SnGa2GeN4 (I-42m) by ML-DFT-r2SCAN (remark: without LO-TO splitting) => highest Γ-point phonon frequency 725 cm^-1
Ba9Ra9Cd3Pb3N4 (P-6m2) by ML-DFT-r2SCAN (remark: without LO-TO splitting) => highest Γ-point phonon frequency 309 cm^-1
FeGa2Si2 (C2/m) by ML-DFT-r2SCAN (remark: without LO-TO splitting) => highest Γ-point phonon frequency 408 cm^-1
SrCa3AgBTeS5 (Cc) by ML-r²SCAN+rVV10 (remark: without LO-TO splitting) => highest Γ-point phonon frequency 759 cm^-1